Estimates for ideal, clean interfaces

Task: estimate the ML-predicted r²SCAN+rVV10 result for F-43m AlP(110) on Pnma BaH2(100).
Answer: separation work 1.28 J m-2

Q: What does ML-predicted r²SCAN+rVV10 give for Sr4As2O(001) (I4/mmm) with an AuBr(001) (P4_2/ncm) overlayer?
A: The separation work is 0.39 J m-2.